At the ML-r2SCAN+rVV10 level, a neutral Tl vacancy in Cs5Tl2In2ReSe10 (space group C2/c) shows a M_tot(with vacancy) − M_tot(pristine) of 0.751 μ_B.
According to ML-r2SCAN, a neutral vacancy on the Zr sublattice (V_{Zr}) in TmZr2Sn (space group No. 63) (remark: 4f moments left out) has a M_tot(with vacancy) − M_tot(pristine) of 0.004 μ_B.